# Values estimated by a neural network for known or invented materials (not simulated directly)

Compound; Functional; Remark; Effective metal work function [eV]
BiAg on amorphous HfO2; ML-r2SCAN meta-GGA; "a learned potential made the glass; this method failed a lab check"; 4.28